We used a machine-learned model to estimate what the named method would give for every value below; these are not calculations or measurements. Some random noise has been added.

Entry for a single N interstitial at an interface site in the BeAu (relaxed from COD 1510595)/Si(111) stack (remark: an idealized interface): ML-r²SCAN segregation energy (energy change on moving the dopant from inside the semiconductor to its most stable interface site) = -1.5 eV.
In ML-r2SCAN+rVV10, the relaxed film-substrate work of separation associated with an overlayer of Ir(001) on TiN(001) (rock salt type) with an amount of Al equivalent to 0.55 ML at the buried interface (remark: this method has passed no lab check, and failed one on pairs that react) is 2.55 J m-2.
Density functional theory with ML-r2SCAN+rVV10 puts the separation energy per unit area (after relaxation, impurity kept on the side that minimizes the energy) for a film of W(110) on ScB<sub>2</sub>(10-11) (aluminium diboride type) with 11.9 atoms of C per square nanometre at the interface (remark: this method has passed no lab check, and failed one on pairs that react) at 4.2 J m-2.
Estimated binding energy (positive if they attract) (between neutral defects) for a nearest-neighbor Sb_{O}–Y_{Mg} pair in rocksalt MgO (ML-HSE06): about 3.9 eV.
The ML-HSE06 number for the pairing energy (neutral defects, isolated defects minus complex) of the (Co_Si + F_Si) complex in zincblende Si₀.₅Ge₀.₅ (ordered mixed crystal) is 1.40 eV.
Using ML-r²SCAN, we find that the interfacial work of separation (both surfaces relaxed, impurity retained by the one that binds it more strongly) for W(110) deposited over Mg at an areal density of 13.7 nm^-2 on WO<sub>2</sub>(111) (tugarinovite type) (remark: not checked against measurements) is 1.72 J m-2.
